Output of a DFT surrogate for materials that may not exist.

With ML-r2SCAN meta-GGA, we obtain for NiAgAl in Cmcm a wavelength (dip in reflectance) of 447 nm.
With ML-r2SCAN meta-GGA, we obtain for V3InB2 in P63/mmc a highest plasma frequency of 2.80 eV.
With ML-r2SCAN meta-GGA, we obtain for Sc8Ag2Rh in C2/m an elastic constant (C66) of 43.4 GPa.
With ML-HSE06 hybrid DFT, we obtain for SrCaAgF5 (0001) in R-3m (from the bulk band edges) an electron affinity of 2.46 eV.
With ML-r2SCAN meta-GGA, we obtain for VW2B4 in Immm an elastic constant (C66) of 255.0 GPa.
Calculations on Li7MgAl6Si2 in Pmm2 with ML-r2SCAN meta-GGA yield a volume of 16.0 Å³ per atom.
With ML-r2SCAN+rVV10 shifted to the HSE06 gap, we obtain for SrZnAl2S5 in C2/m an efficiency of an ideal solar cell 0.5 μm thick by direct absorption of 0.1 %.
Calculations on CaSm4CdNi2O12 in P1 with ML-r2SCANh yield a density of 7.50 g/cm³.